- Cu3O4Y in P2/m: ML-r2SCAN+U and HSE06 static k value 12.5